# Surrogate-model predictions for known or invented materials

| Crystal | Method | Remark | Work of interfacial separation [J/m²] |
|---|---|---|---|
| monoclinic SrBiO₃(011)/cubic CdTe(100), lattice match 2 | ML-r2SCAN+rVV10 | this method failed a lab check | 0.8 |
| hexagonal close-packed Os(101̄1)/tetragonal Ga₂Te₅(121) | ML-r2SCAN+rVV10 | this method failed a lab check | 2.7 |
| trigonal AlPO₄(101̄0)/ReO3-type ScF₃(110) | ML-r2SCAN+rVV10 | this method failed a lab check | 1.3 |
| P-4m2 AlInAs2(001) [zincblende (100)] on P63/mmc AgAlO2(10-10) | ML-r2SCAN+rVV10 | this method failed a lab check | 0.7 |
| Pm-3m TiTc(110) on I-43m Pd16S7(110) | ML-r2SCAN+rVV10 | this method failed a lab check | 4.0 |
| Fddd BaAu2P4(001) on R-3m PtCoO2(0001) | ML-r2SCAN+rVV10 | this method failed a lab check | 4.2 |
| rhombohedral KLuS₂(0001)/rhombohedral double perovskite Ba₂BiSbO₆(0001) | ML-r2SCAN+rVV10 | this method failed a lab check | 1.0 |
| α-Co₂Si(100)/tetragonal Sr₂TiO₄(001) | ML-r2SCAN+rVV10 | this method failed a lab check | 1.8 |
| tetragonal Mn₂Au(110)/tetragonal MnF₂(101) | ML-r2SCAN+rVV10 | this method failed a lab check | 1.0 |
| Fm-3m Al(111) on I4/mmm WSi2(110) | ML-r2SCAN+rVV10 | this method failed a lab check | 3.0 |
| hexagonal WB₂(0001)/As₄P₅(001) [I4/m] | ML-r2SCAN+rVV10 | this method failed a lab check | 3.4 |
| cubic MgAl₂O₄(110)/cubic SiGe(110), lattice match 2 | ML-r2SCAN+rVV10 | this method failed a lab check | 1.5 |
| orthorhombic RuP₂(101)/fcc Cu(110), lattice match 3 | ML-r2SCAN+rVV10 | this method failed a lab check | 2.9 |
| cubic YSb(100)/tetragonal CuAl₂(110) | ML-r2SCAN+rVV10 | this method failed a lab check | 1.3 |
| hexagonal MoTe₂(0001)/stannite-type Cu₂CdGeTe₄(001) | ML-r2SCAN+rVV10 | this method failed a lab check | 0.3 |
| cubic Sc₄C₃(110)/spinel MgSc₂S₄(110) | ML-r2SCAN+rVV10 | this method failed a lab check | 1.9 |